Estimates for ideal, clean interfaces

We ran surrogate r2SCAN+rVV10 on Im-3m Nb(110)/P2/c ScNbO4(010) (remark: this method failed a lab check: work of separation) and found that its work of separation W_sep is 2.1 J/m2.

We ran surrogate r2SCAN+rVV10 on R-3m Ba3As2O8(0001)/Pn-3m Cu2O(111) and found that its work of separation W_sep is 0.9 J/m2.

We ran surrogate r2SCAN+rVV10 on Pm-3m CuAu3(100)/I4/m Nb5Te4(110) and found that its work of separation W_sep is 1.5 J/m2.

When R-3 BaSnF6(11-20)/P4/nmm SrTiN2(001) is calculated with surrogate r2SCAN+rVV10, the work of separation W_sep is 0.6 J/m2.